ML-r2SCAN+rVV10 shifted to the HSE06 gap gives Ga3Se4 (C2/c, no. 15) a zero-frequency electronic refractive index of 2.68.